Estimated by a model fitted to DFT

SiGe, ordered as zinc blende (the real alloy is random), Pd_int^+1 by surrogate r2SCAN => migration energy 0.32 eV
Ga2O3 (C2/m), Sn atom at an interstitial site, q = 0, β-phase by ML-estimated HSE06 => diffusion barrier 0.57 eV
ZnTe (F-43m), interstitial Au atoms carrying total charge +1, zinc-blende by ML-r2SCAN => energy barrier for diffusion (excluding formation) 0.37 eV
Si (Fd-3m), +3 state of In_int, diamond-cubic by ML-predicted r2SCAN => diffusion barrier 1.14 eV
SiC (P63mc), As in interstitial configuration in charge state -1, 4H by ML-predicted r2SCAN => long-range migration barrier 1.69 eV
HfO2 (Pca21), Au migration by the interstitial mechanism, polar orthorhombic, charge +1 by surrogate r2SCAN => migration barrier 1.25 eV
ZrO2 (P21/c), Al interstitial with charge -1, monoclinic by ML-estimated r2SCAN => migration barrier 2.21 eV
wurtzite BeO, diffusing B interstitials, q = +1 by ML-estimated HSE06 => activation energy for migration 1.26 eV
Al2O3, mobile interstitial Mo with charge +4, θ-phase by ML-estimated r2SCAN => hopping barrier for long-range diffusion 1.67 eV
ZnS (F-43m), I on interstitial sites, q = +1, zinc-blende by ML-predicted r2SCAN => migration barrier 0.67 eV
YOF (R-3m), Cd migration by the interstitial mechanism, rhombohedral, charge 0 by estimated r2SCAN => activation energy for migration 1.23 eV
CaF2 (Fm-3m), vacancy-assisted Ta on Ca sites (with V_Ca) with charge -2, fluorite-type by ML-estimated r2SCAN => energy barrier for diffusion (excluding formation) 2.63 eV
BN (P63/mmc), Se_N–V_N complex carrying total charge 0, hexagonal by surrogate r2SCAN => migration barrier 5.93 eV
ZnSe (F-43m), interstitial Ru atoms carrying total charge 0, zinc-blende by estimated r2SCAN => activation energy for migration 0.83 eV
GaAs (F-43m), Cr interstitial, q = +3, zinc-blende by surrogate r2SCAN => migration barrier 1.28 eV
SiO2 (P3221), interstitial iron diffusion, α-quartz, charge +3 by ML-HSE06 => energy barrier for diffusion (excluding formation) 0.23 eV
TiO2 (P42/mnm), interstitial Ta diffusion, rutile, charge +3 by estimated r2SCAN => rate-limiting migration barrier 1.74 eV
AlAs (F-43m), Mo_i in the +1 charge state, zinc-blende by estimated HSE06 => activation energy for migration 1.5 eV
LiTaO3 (R3c), 0 state of the interstitial Fe atom, rhombohedral by surrogate r2SCAN => kinetic barrier to long-range diffusion 0.74 eV
litharge-type SnO, +3 state of interstitial Hf by ML-r2SCAN => energy barrier for diffusion (excluding formation) 1.16 eV
Y2O3 (Ia-3), migration of interstitial Co, bixbyite, charge +3 by ML-predicted HSE06 => hopping barrier for long-range diffusion 1.62 eV
Si2N2O, Al interstitial carrying total charge 0, orthorhombic by ML-predicted HSE06 => activation energy for migration 0.85 eV
zinc-blende BAs, Bi_int [-1] by ML-predicted r2SCAN => migration barrier 1.54 eV
GaN (P63mc), W_int^+4, wurtzite by ML-predicted r2SCAN => long-range migration barrier 1.46 eV
rhombohedral LaAlO3, interstitial N atom in the +3 charge state by ML-estimated r2SCAN => migration barrier 0.95 eV
CoSi2, Mn(Si) diffusing via V(Si), fluorite-type by estimated r2SCAN => migration barrier 1.82 eV
ordered crystalline InGaZnO4, migration of the vanadium interstitial, net charge +4 by ML-HSE => migration barrier 1.21 eV
ZnO (P63mc), phosphorus migration by the interstitial mechanism, wurtzite, charge -1 by estimated r2SCAN => rate-limiting migration barrier 1.12 eV
zinc-blende InP, C_P with a neighbouring V_P in charge state +2 by ML-predicted r2SCAN => diffusion barrier 2.23 eV
rutile GeO2, As interstitial with charge -1 by ML-r2SCAN => migration barrier 0.94 eV
YF3 (Pnma), N hopping via vacancies, orthorhombic, on F's site, paired with a vacancy of F, charge -1 by ML-r2SCAN => migration barrier 0.88 eV
rock-salt MgO, Ti_Mg + V_Mg complex in the -2 charge state by estimated r2SCAN => migration energy 2.53 eV